# Output of a DFT surrogate (not first-principles results)

Crystal, Space group, Case, Method, Remark, Result
MoCuSn, "P-3, No. 147", -, "ML-r2SCAN, quasi-harmonic to first order", -, average linear CTE at room temperature (r2SCAN) 11.6 10⁻⁶/K
Ni2MnSeO6, "R3, No. 146", -, ML-r2SCAN+U, -, CBM effective mass 0.90 m_0
GeO2(100) (rutile structure) with a TiAl(101) overlayer, -, -, ML-r2SCAN+rVV10 with HSE06 band edges, -, electron injection barrier 0.04 eV
TlNaTe5, Cm, -, ML-r2SCAN+rVV10, -, modulus of rigidity (G) 10.3 GPa
SbAsSe3, "Pnma, No. 62", (011) facet, ML-r2SCAN+rVV10, -, E_vac − E_VBM 5.35 eV
amorphous Al41Y3.1O35.2N20.7, -, -, ML-r2SCAN, a learned potential made the glass, E_form -2.40 eV/atom
Zr3InN, "Pmmm, No. 47", -, ML-r2SCAN, -, bulk modulus B0 135 GPa
Na2MnGe2Te6, Cc, -, ML-r2SCAN, -, formation energy per atom -0.46 eV/atom
TbNiIn2, "P4/nmm, No. 129", -, ML-r2SCAN, -, bulk resistivity at room temperature 21.6 micro-ohm cm
Y2Hf4P3N3, "Pmm2, No. 25", -, ML-PBEsol, -, bulk resistivity at room temperature 31.0 micro-ohm cm
amorphous zirconium yttrium oxide (Zr0.54Y0.46O1.77), -, -, ML-r2SCAN, a learned potential made the glass, static k value 21.6
InGaSb2, P-4m2, Te on Sb's site, "an ML model of the study of a defect (r2SCAN+rVV10, against HSE06's band edges)", further charges may be stable, mid-gap defect formation energy in the most favourable chemical-potential limit 0.27 eV
AgCu7O12, "Im-3, No. 204", (110) facet, an ML model of the study of adsorption in HSE06 (starting from r2SCAN's structures), -, E_ads(O) from HSE06 2.82 eV
"amorphous Te-Ca-Se (31 at.% Ca and 29 at.% Se, balance Te)", -, -, ML-r2SCAN+rVV10, a learned potential made the glass, tensile modulus 28.9 GPa
BaGe2SiSe3S, P1, -, ML-r2SCAN+rVV10, without LO-TO splitting, highest-frequency Γ mode without LO–TO splitting 482 cm^-1
BaBiBS4, "P2_1/m, No. 11", S self-interstitial (S_i), ML-HSE06, further charges may be stable, (+1/0) charge transition level above the VBM 0.64 eV